| formula | symmetry | functional | remark | estimated band-gap energy [eV] |
|---|---|---|---|---|
| La2HfTe4Se | Pnma | ML-HSE06 hybrid DFT | - | 0.77 |
| Ti4O7 (tetratitanium heptaoxide) | No. 12 | ML-HSE06 hybrid DFT | - | 1.10 |
| Ca3VTe3 (calcium vanadium telluride) | No. 12 | ML-HSE06 hybrid DFT | - | 1.24 |
| RaAu2O2 (radium gold oxide) | No. 141 | ML-HSE06 hybrid DFT | - | 2.61 |
| La6ZnSn2S14 (lanthanum zinc tin sulfide) | No. 139 | ML-HSE06 hybrid DFT | - | 2.39 |
| Tl2SrTe4Si4O20 | No. 162 | ML-HSE06 hybrid DFT | - | 3.73 |
| LiAgCa2Br6 | R3 | ML-HSE06 hybrid DFT | - | 4.70 |
| KNa2YI6 (potassium sodium yttrium iodide) | No. 146 | ML-HSE06 hybrid DFT | - | 4.50 |
| P6H18Cl4SnN2 | No. 14 | ML-HSE06 hybrid DFT | - | 4.13 |
| Li4MoO4 | Cmcm | ML-HSE06 hybrid DFT | - | 2.22 |
| Mg3Ag4Te4Au2S2 | No. 36 | ML-G0W0 with spin-orbit coupling | - | 1.02 |
| K3Rb4Ta2Sn4S17 | No. 2 | ML-HSE06 hybrid DFT | - | 1.98 |
| BaZrS3 | Pm-3m | ML-DD-r2SCANH with spin-orbit coupling | - | 1.46 |
| CsDyCdTe3 (cesium dysprosium cadmium telluride) | No. 63 | ML-DD-r2SCANH | 4f levels left out | 2.60 |
| Ta2NbTe6 (tantalum niobium telluride) | No. 12 | ML-HSE06 hybrid DFT | - | 0.00 |
| ThSi2Sb2O11 | No. 12 | ML-G0W0 with spin-orbit coupling | - | 6.09 |